Surrogate-model predictions

1. C15 NdMg₂(111) on top of cubic K₂Se(111): ML-predicted r2SCAN+rVV10 (remark: this method failed a lab check: work of separation) W_sep 0.49 J m-2
2. La(111) on top of Ti-terminated PbTiO₃(100) (tetragonal perovskite structure): ML-predicted r2SCAN+rVV10 (remark: this method failed a lab check: a work of adhesion's change between two substrates) W_sep 2.4 J m-2
3. Ru(0001) on Ta-ended Ta2N(0001) (ε-Fe2N structure): ML-predicted r2SCAN+rVV10 (remark: this method has passed no lab check, and failed one on pairs that react) W_sep 6.03 J m-2
4. cubic HfN(100) on top of cubic Mo₃Si(100): ML-predicted r2SCAN+rVV10 W_sep 3.04 J m-2
5. hexagonal NdGa₂(0001) on top of A15 Nb₃Au(111): ML-predicted r2SCAN+rVV10 W_sep 3.48 J m-2
6. orthorhombic Pt₂Ge₃(100) on top of hexagonal Pd₂Si(101̄0): ML-predicted r2SCAN+rVV10 W_sep 3.33 J m-2
7. trigonal Ti₃O(0001) on top of hexagonal AuSn(0001): ML-predicted r2SCAN+rVV10 W_sep 3.62 J m-2
8. orthorhombic Nb₂B₃(010) on top of hexagonal Tc(101̄0): ML-predicted r2SCAN+rVV10 W_sep 4.71 J m-2
9. P63/mmc Pt2B(0001) on I4/mmm Bi2O2Se(103): ML-predicted r2SCAN+rVV10 (remark: this method failed a lab check: work of separation) W_sep 1.51 J m-2
10. cubic Ir(111) on top of cubic SrTl(110): ML-predicted r2SCAN+rVV10 W_sep 2.95 J m-2
11. L12 ThRh₃(111) on top of cubic LaPd₃(100): ML-predicted r2SCAN+rVV10 W_sep 3.27 J m-2
12. R-3m NaLuS2(10-14) on Immm LiC(011): ML-predicted r2SCAN+rVV10 W_sep 0.66 J m-2